## Tb₃ONSe₂ (space group C2/m), Ga-on-Se substitution
ML-HSE06 hybrid DFT results
remark: further charges may be stable; 4f levels left out
transition level above valence band (0/-1): 1.92 eV

## YSc₃O₆ (space group Ia3̄), Mg-on-Sc substitution
ML-r2SCAN with HSE06 band edges results
remark: further charges may be stable
transition level above valence band (0/-1): 0.94 eV

## celsian-type BaAl₂Ge₂O₈, Cr-on-Ge substitution
ML-HSE06 hybrid DFT results
remark: further charges may be stable
transition level above valence band (0/-1): 4.51 eV

## CuYGeS₄ (space group I4̄), Y antisite on the Cu site
ML-r2SCAN with HSE06 band edges results
remark: further charges may be stable
transition level above valence band (0/-1): 2.27 eV